Estimates for ideal, clean interfaces

Formula; Functional; Remark; Work of separation (WoS) [J/m²]
TiGa3(112) [I4/mmm]/MgSc2S4(100) [Fd-3m] interface; estimated r²SCAN+rVV10; this method failed a lab check: work of separation; 1.16
LaCd(100) [Pm-3m]/Ni3P(110) [I-4] interface; estimated r²SCAN+rVV10; -; 2.95